At the ML-r²SCAN level, hexagonal PCo3B2 (#191) shows a reflectance R(λ_dip) of 40 %.

According to ML-r²SCAN, cubic NiEuO3 (#221) has a reflectance R(λ_dip) of 12 %.